# Machine-learning estimates for possibly hypothetical materials (not first-principles results)

We ran ML-HSE06 with spin–orbit coupling on In0.4375Ga0.5625As0.9375Sb0.0625/In0.25Al0.75As0.875P0.125 on Zn0.375Cd0.625S(001) (remark: this method failed a lab check) and found that its conduction-band edge of In0.25Al0.75As0.875P0.125 above that of In0.4375Ga0.5625As0.9375Sb0.0625 is 0.6 eV.